Surrogate-model predictions

With estimated HSE, we obtain for Ca on Al's site next to Zn on Al's site in α-Al2O3 in R-3c (remark: shallow levels aren't counted) a (0/-) CTL below the CBM of 6.93 eV.
Calculations on Mg on Ga's site next to interstitial Co in wurtzite GaN in P63mc with ML-predicted HSE (remark: shallow levels aren't counted) yield a (2+/+) CTL below the CBM of 2.77 eV.